Q: What does ML-r2SCAN with HSE06 band edges give for a F$_{Ag}$ center in triclinic Cs$_{4}$Ag$_{2}$VPS$_{8}$ (No. 1) (remark: further charges may be stable)?
A: The (0/-1) acceptor level above the valence band is 1.44 eV.

Q: What does ML-r2SCAN+rVV10 with HSE06 band edges give for S vacancy in C6H6N4NiS2 (P212121) (remark: further charges may be stable)?
A: The (0/-1) acceptor level above the valence band is 2.97 eV.

Q: What does ML-r2SCAN with HSE06 band edges give for a N$_{i}$ center in perovskite CeTaN$_{3}$ (No. 62) (remark: further charges may be stable)?
A: The (0/-1) acceptor level above the valence band is 0.94 eV.

Task: estimate the ML-r2SCAN with HSE06 band edges result for a V$_{Zn}$ center in trigonal ZnGeTeO$_{6}$ (No. 163) (remark: further charges may be stable).
Answer: (0/-1) acceptor level above the valence band 1.25 eV

Q: What does ML-r2SCAN with HSE06 band edges give for a V$_{Tl}$ center in cubic Tl$_{7}$NbS$_{6}$ (No. 198) (remark: further charges may be stable)?
A: The (0/-1) acceptor level above the valence band is 0.24 eV.

Q: What does ML-r2SCAN with HSE06 band edges give for an Al$_{Si}$ center in tetragonal Cu$_{2}$BeSiS$_{4}$ (No. 121) (remark: further charges may be stable)?
A: The (0/-1) acceptor level above the valence band is 0.18 eV.

Q: What does ML-r2SCAN+rVV10 with HSE06 band edges give for a Li$_{Ca}$ center in triclinic CaSn$_{2}$F$_{6}$ (No. 2) (remark: further charges may be stable)?
A: The (0/-1) acceptor level above the valence band is 1.26 eV.

Task: estimate the ML-DD-RSH-CAM result for a V$_{O}$ center in rhombohedral SrMg$_{3}$(CO$_{3}$)$_{4}$ (No. 155) (remark: further charges may be stable).
Answer: (0/-1) acceptor level above the valence band 7.92 eV

Q: What does ML-HSE06 give for a V$_{Ge}$ center in monoclinic SrGe$_{3}$O$_{7}$ (No. 11) (remark: further charges may be stable)?
A: The (0/-1) acceptor level above the valence band is 2.31 eV.

Task: estimate the ML-DD-RSH-CAM result for N vacancy in LiTaW3N6 (P6322) (remark: further charges may be stable).
Answer: (0/-1) acceptor level above the valence band 0.58 eV

Task: estimate the ML-HSE06 result for vanadium on the Cu site in tetragonal YCuOSe (No. 129) (remark: further charges may be stable).
Answer: (0/-1) acceptor level above the valence band 1.96 eV

Task: estimate the ML-r2SCAN with HSE06 band edges result for S on C's site in Mg2C (Fm-3m) (remark: further charges may be stable).
Answer: (0/-1) acceptor level above the valence band 1.79 eV

Task: estimate the ML-r2SCAN with HSE06 band edges result for antisite vanadium on the Sc sublattice in tetragonal ScVO$_{4}$ (No. 141) (remark: further charges may be stable).
Answer: (0/-1) acceptor level above the valence band 3.77 eV

Q: What does ML-r2SCAN+rVV10 with HSE06 band edges give for a F$_{S}$ center in orthorhombic Rb$_{2}$AgNbS$_{4}$ (No. 70) (remark: further charges may be stable)?
A: The (0/-1) acceptor level above the valence band is 2.75 eV.

Task: estimate the ML-r2SCAN+rVV10 with HSE06 band edges result for a Se$_{Zn}$ center in monoclinic Mg$_{3}$ZnSe$_{4}$ (No. 10) (remark: further charges may be stable).
Answer: (0/-1) acceptor level above the valence band 1.65 eV

Task: estimate the ML-HSE06 result for Li on Cd's site in CdZnTe2 (P3m1) (remark: further charges may be stable).
Answer: (0/-1) acceptor level above the valence band 0.07 eV

Q: What does ML-HSE06 give for a Nb$_{Si}$ center in orthorhombic ZnSiSbP (No. 24) (remark: further charges may be stable)?
A: The (0/-1) acceptor level above the valence band is 0.83 eV.

Q: What does ML-HSE06 give for a Ni$_{Sn}$ center in tetragonal ZnSnP$_{2}$ (No. 122) (remark: further charges may be stable)?
A: The (0/-1) acceptor level above the valence band is 0.30 eV.

Task: estimate the ML-r2SCAN+rVV10 with HSE06 band edges result for a Mg$_{Sc}$ center in rhombohedral BiScTe$_{3}$ (No. 160) (remark: further charges may be stable).
Answer: (0/-1) acceptor level above the valence band 0.00 eV

Q: What does ML-r2SCAN with HSE06 band edges give for a Hf$_{Th}$ center in monoclinic Rb$_{4}$ThMo$_{4}$O$_{16}$ (No. 15) (remark: further charges may be stable)?
A: The (0/-1) acceptor level above the valence band is 5.02 eV.

Q: What does ML-DD-RSH-CAM give for a N$_{S}$ center in monoclinic BaS$_{2}$ (No. 15) (remark: further charges may be stable)?
A: The (0/-1) acceptor level above the valence band is 2.60 eV.

Task: estimate the ML-r2SCAN+rVV10 with HSE06 band edges result for an As$_{Se}$ center in monoclinic CdZnSe$_{2}$ (No. 8) (remark: further charges may be stable).
Answer: (0/-1) acceptor level above the valence band 0.56 eV

Q: What does ML-HSE06 give for a N$_{Te}$ center in zincblende MgTe (remark: further charges may be stable)?
A: The (0/-1) acceptor level above the valence band is 0.48 eV.

Task: estimate the ML-r2SCAN with HSE06 band edges result for K on Ba's site in Ba3SrZn2W2O12 (R3m) (remark: further charges may be stable).
Answer: (0/-1) acceptor level above the valence band 0.77 eV

Task: estimate the ML-DD-RSH-CAM result for Cr on Al's site in Al2Si2O7 (P21/c) (remark: further charges may be stable).
Answer: (0/-1) acceptor level above the valence band 6.88 eV

Q: What does ML-HSE06 give for N on O's site in V2O3(SeO4)2 (C2/c) (remark: further charges may be stable)?
A: The (0/-1) acceptor level above the valence band is 2.50 eV.

Task: estimate the ML-HSE06 result for a C$_{N}$ center in monoclinic AlGe$_{3}$N$_{5}$ (No. 9) (remark: further charges may be stable).
Answer: (0/-1) acceptor level above the valence band 1.63 eV

Task: estimate the ML-HSE06 result for a Np$_{Sr}$ center in orthorhombic Sr$_{2}$Si (No. 62) (remark: further charges may be stable).
Answer: (0/-1) acceptor level above the valence band 0.73 eV

Q: What does ML-HSE06 give for Co vacancy in Ca2Co(SO3)3 (P-1) (remark: further charges may be stable)?
A: The (0/-1) acceptor level above the valence band is 1.75 eV.

Q: What does ML-r2SCAN with HSE06 band edges give for C on O's site in SrCa2O3 (Fddd) (remark: further charges may be stable)?
A: The (0/-1) acceptor level above the valence band is 3.31 eV.

Task: estimate the ML-r2SCAN with HSE06 band edges result for a V$_{O}$ center in orthorhombic BaAg$_{2}$O$_{2}$ (No. 62) (remark: further charges may be stable).
Answer: (0/-1) acceptor level above the valence band 2.24 eV

Task: estimate the ML-r2SCAN with HSE06 band edges result for a N$_{S}$ center in tetragonal GeS$_{2}$ (No. 122) (remark: further charges may be stable).
Answer: (0/-1) acceptor level above the valence band 1.19 eV